| Formula | Method | Unrelaxed work of separation [J/m²] |
|---|---|---|
| Re(10-10)–ZrS3 monolayer interface | ML-r2SCAN+rVV10 | 4.91 |
| Bi(0001)–ZrS2 monolayer interface | ML-r2SCAN+rVV10 | 0.35 |
| Pt(111)–SnSe monolayer interface | ML-r2SCAN+rVV10 | 1.91 |
| VN(100)–SnSe monolayer interface | ML-r2SCAN+rVV10 | 0.69 |